Properties predicted by machine learning.

ZnGa2O4 (P4_122), substitutional Li on the Zn site by ML-DD-RSH-CAM (remark: further charges may be stable) -> acceptor level (1-/0) above Ev 1.90 eV
YSc3O6 (Ia-3), substitutional Mg on the Sc site by ML-r²SCAN with HSE06 band edges (remark: further charges may be stable) -> acceptor level (1-/0) above Ev 0.94 eV
NaAuO2 (P2_1/c), Na-on-Au antisite defect by ML-HSE06 hybrid DFT (remark: further charges may be stable) -> acceptor level (1-/0) above Ev 0.85 eV
Ga8As7P (F-43m), Mg on Ga's site by ML-r²SCAN with HSE06 band edges (remark: further charges may be stable) -> acceptor level (1-/0) above Ev 0.03 eV
La3YO6 (R-3), substitutional C on the O site by ML-HSE06 hybrid DFT (remark: further charges may be stable) -> acceptor level (1-/0) above Ev 3.30 eV
BeO (P4_2/mnm), substitutional Li on the Be site by ML-DD-RSH-CAM (remark: further charges may be stable) -> acceptor level (1-/0) above Ev 2.52 eV
Na3LaBi2I2O8 (P-1), substitutional Y on the Bi site by ML-DD-RSH-CAM (remark: further charges may be stable) -> acceptor level (1-/0) above Ev 3.07 eV
RuPSe (P2_1/c), P vacancy by ML-HSE06 hybrid DFT (remark: further charges may be stable) -> acceptor level (1-/0) above Ev 0.45 eV